According to ML-HSE06+SOC, Al0.8125Ga0.1875P/Al0.5625Ga0.4375As0.3125P0.6875 on Al0.0625Ga0.9375P(110) (remark: this method failed a lab check) has a CBM of the second layer relative to the first layer of 0.1 eV. According to ML-HSE06+SOC, Zn0.4375Cd0.5625Se/Hg0.4375Cd0.25Mg0.3125S0.875Se0.125 on InP(001) (remark: this method failed a lab check) has a CBM of the second layer relative to the first layer of -0.4 eV. At the ML-HSE06+SOC level, In0.3125Al0.3125Ga0.375As0.3125Sb0.6875/Cd0.5625Mg0.4375S0.1875Se0.8125 grown on Ge(110) (remark: this method failed a lab check) shows a CBM of the second layer relative to the first layer of -0.2 eV. At the ML-HSE06+SOC level, AlN/In0.375Ga0.625N grown on Al0.75Ga0.25N(0001) (remark: this method failed a lab check) shows a CBM of the second layer relative to the first layer of -1.6 eV. At the ML-HSE06+SOC level, Si0.625Ge0.34375Sn0.03125/Si0.15625Ge0.84375 on Ge(001) (remark: this method failed a lab check) shows a CBM of the second layer relative to the first layer of 0.4 eV. According to ML-HSE06+SOC, GaAs0.0625Sb0.9375/In0.375Al0.625As0.75Sb0.25 on GaSb(110) (remark: this method failed a lab check) has a CBM of the second layer relative to the first layer of -0.2 eV. According to ML-HSE06+SOC, AlSb/InP0.5Sb0.5 grown on In0.875Ga0.125As(110) (remark: this method failed a lab check) has a CBM of the second layer relative to the first layer of -0.6 eV. According to ML-HSE06+SOC, In0.5625Al0.4375As0.4375P0.5625/In0.25Al0.625Ga0.125As0.75P0.25 grown on In0.6875Al0.3125As(110) (remark: this method failed a lab check) has a CBM of the second layer relative to the first layer of 0.1 eV. At the ML-HSE06+SOC level, Zn0.1875Cd0.8125Se/Zn0.0625Cd0.9375Se grown on Zn0.125Cd0.875Se(001) (remark: this method failed a lab check) shows a CBM of the second layer relative to the first layer of -0.1 eV. At the ML-HSE06+SOC level, Hg0.1875Cd0.0625Mg0.75S0.875Se0.125/Si0.125Ge0.84375Sn0.03125 on Ge(110) (remark: this method failed a lab check) shows a CBM of the second layer relative to the first layer of 0.1 eV. According to ML-HSE06+SOC, InSb/In0.875Ga0.125As grown on InP0.1875Sb0.8125(001) (remark: this method failed a lab check) has a CBM of the second layer relative to the first layer of -0.8 eV. At the ML-HSE06+SOC level, InAs/In0.25Al0.75As0.25Sb0.75 grown on InP(110) (remark: this method failed a lab check) shows a CBM of the second layer relative to the first layer of 0.9 eV. According to ML-HSE06+SOC, GaAs0.6875Sb0.3125/In0.4375Ga0.5625As grown on InP(001) (remark: this method failed a lab check) has a CBM of the second layer relative to the first layer of -0.3 eV. At the ML-HSE06+SOC level, In0.0625Ga0.9375As0.625Sb0.375/Al0.9375Ga0.0625As0.75P0.25 grown on GaAs0.8125P0.1875(001) (remark: this method failed a lab check) shows a CBM of the second layer relative to the first layer of -0.1 eV. At the ML-HSE06+SOC level, InP0.4375Sb0.5625/In0.375Ga0.625As0.375Sb0.625 on GaSb(001) (remark: this method failed a lab check) shows a CBM of the second layer relative to the first layer of -0.1 eV. According to ML-HSE06+SOC, AlAs0.8125P0.1875/Al0.25Ga0.75P on AlAs(001) (remark: this method failed a lab check) has a CBM of the second layer relative to the first layer of -0.1 eV.